{"formula": "Pd12GaAl3", "sg": "P4/mmm", "xc": "ML-DFT (r2SCAN)", "estimated electronic band gap [eV]": 0.00}
{"formula": "monoclinic PdScRbO3", "sg": "C2/m, monoclinic", "xc": "ML-DFT (r2SCAN)", "estimated electronic band gap [eV]": 1.05}
{"formula": "triclinic C32H20Br4P6NiS4", "sg": "P-1, triclinic", "xc": "ML-r2SCAN+rVV10", "estimated electronic band gap [eV]": 1.55}
{"formula": "tetragonal In5LiTe8", "sg": "P4/nmm, tetragonal", "xc": "ML-r2SCAN+rVV10", "estimated electronic band gap [eV]": 0.67}